# Predictions of a model fitted to DFT for possibly hypothetical materials

ML-r2SCAN+rVV10 predicts that C₁₅H₁₃CsN₂OS₂ (P-1, No. 2) has a volume of 11.5 Å³/atom.
ML-DFT-r2SCAN gives ZnMn₃CN₄ (R3m, No. 160) a volume of 11.0 Å³/atom.
ML-DFT-r2SCAN gives TiGe (C2/c, No. 15) a volume of 16.1 Å³/atom.
ML-r2SCAN+rVV10 gives CsRbH2 (Fmmm) a volume of 28.6 Å³/atom.
ML-DFT-r2SCAN predicts that TiGaSi (P-62m) has a volume of 15.0 Å³/atom.
ML-HSEsol gives Ca₈Be₈Zr₁₆BiAs₃₁ (P1, No. 1) a volume of 20.3 Å³/atom.
ML-DFT-r2SCAN gives fluorite-type AmO₂ a volume of 13.2 Å³/atom.
ML-DFT-r2SCAN predicts that Mg₃InAlN₄ (I-4m2, No. 119) has a volume of 12.4 Å³/atom.
ML-r2SCAN+U predicts that Ba₈HgNi₇F₃₂ (P1, No. 1) has a volume of 14.4 Å³/atom.
ML-DFT-r2SCAN gives Sr2Ca5Y2Mg2 (C2/m) a volume of 39.5 Å³/atom.
ML-DFT-r2SCAN predicts that GeCu₄Zn₃ (P4/mmm, No. 123) has a volume of 12.8 Å³/atom.
ML-DFT-r2SCAN gives GeTa3S6 (P63/mcm) a volume of 19.7 Å³/atom.
ML-r2SCAN+rVV10 gives KCeCl₅ (C2/c, No. 15) a volume of 30.8 Å³/atom.
ML-DFT-r2SCAN gives Gd₂Mg₉VCd₃P₈ (P-6, No. 174) a volume of 20.2 Å³/atom.
ML-DFT-r2SCAN predicts that Fe₉Ni₈MoAu (P4/mmm, No. 123) has a volume of 11.8 Å³/atom.
ML-DFT-r2SCAN gives CuBeSe₂ (P-4m2, No. 115) a volume of 18.4 Å³/atom.